| compound | symmetry | method | formation energy [eV per atom] |
|---|---|---|---|
| SiGeRh4O10 | No. 8 | ML-r2SCAN | -1.4 |
| Li23PdTe12 | P-4m2 | ML-r2SCAN | -1.1 |